Estimated by a model fitted to DFT

formula & space group & system & theory & remark & -1/-3 thermodynamic level (from VBM) [eV] \\
\hline
monoclinic HfO2 & P21/c & C_Hf-F_i complex & ML-HSE06 & shallow levels aren't counted & 4.48 \\